Machine-learning estimates for real and hypothetical materials (not calculations).

F-43m BAs(110) on Fm-3m KI(110) was studied in ML-r2SCAN+rVV10 with HSE06 band edges, where its valence band step from KI to BAs equals 1.97 eV. Within ML-r2SCAN+rVV10 with HSE06 band edges, NbRuSb(110) [F4̄3m] covered by BaNiO₃(101̄0) [P6₃/mmc] is found to have a valence band step from NbRuSb to BaNiO₃ of -2.37 eV. HfS₂(0001) [P3̄m1] covered by TbN(100) [Fm3̄m] was studied in ML-r2SCAN+rVV10 with HSE06 band edges (remark: 4f levels left out), where its valence band step from HfS₂ to TbN equals 1.29 eV. Within ML-r2SCAN+rVV10 with HSE06 band edges, SnSe₂(0001) [P3̄m1] covered by WS₂(0001) [P6₃/mmc] is found to have a valence band step from SnSe₂ to WS₂ of 0.79 eV. Within ML-r2SCAN+rVV10 with HSE06 band edges, R-3m RbLaS2(0001) on P63/mmc MoTe2(0001) is found to have a valence band step from MoTe₂ to RbLaS₂ of 0.60 eV. I-42d MgGeP2(110) on P63/mmc Li3P(0001), fit 4 was studied in ML-r2SCAN+rVV10 with HSE06 band edges, where its valence band step from Li₃P to MgGeP₂ equals -0.44 eV. Within ML-r2SCAN+rVV10 with HSE06 band edges, InGaO₃(0001) [P6₃/mmc] covered by CaS(100) [Fm3̄m] is found to have a valence band step from InGaO₃ to CaS of 2.14 eV. CuGaTe₂(110) [I4̄2d] covered by PbTe(110) [Fm3̄m] was studied in ML-r2SCAN+rVV10 with HSE06 band edges, where its valence band step from CuGaTe₂ to PbTe equals -0.32 eV. AlP(111)A [F4̄3m] covered by InSe(0001) [R3m] was studied in ML-r2SCAN+rVV10 with HSE06 band edges, where its valence band step from AlP to InSe equals -0.50 eV. Within ML-r2SCAN+rVV10 with HSE06 band edges, P21/c As2Se3(010) on C2/m AlNbO4(001) is found to have a valence band step from AlNbO₄ to As₂Se₃ of 2.61 eV. LaN(100) [Fm3̄m] covered by In₂S₃(001) [I4₁/amd] was studied in ML-r2SCAN+rVV10 with HSE06 band edges, where its valence band step from LaN to In₂S₃ equals -1.06 eV. Within ML-r2SCAN+rVV10 with HSE06 band edges, Bi₂O₂Se(103) [I4/mmm] covered by MgGeAs₂(001) [I4̄2d] is found to have a valence band step from Bi₂O₂Se to MgGeAs₂ of 0.85 eV. MgS(100) [Fm3̄m] covered by CuBS₂(101) [I4̄2d] was studied in ML-r2SCAN+rVV10 with HSE06 band edges, where its valence band step from MgS to CuBS₂ equals 1.28 eV. Within ML-r2SCAN+rVV10 with HSE06 band edges, CaZrO₃(001) [Pnma] covered by Mg₂GeO₄(110) [Fd3̄m], fit 3 is found to have a valence band step from CaZrO₃ to Mg₂GeO₄ of -0.39 eV. Within ML-r2SCAN+rVV10 with HSE06 band edges, Cmc21 Cs2Se3(010) on Fm-3m SrS(100) is found to have a valence band step from SrS to Cs₂Se₃ of 0.48 eV. Within ML-r2SCAN+rVV10 with HSE06 band edges, Pnma SnSe(100) on R-3m B6As(10-11) is found to have a valence band step from B₆As to SnSe of 1.07 eV.